A fitted model's guesses for materials that may not exist

Al$_6$NbV$_5$ (space group I-4m2); ML-DFT-r2SCAN; bulk elastic modulus: 120 GPa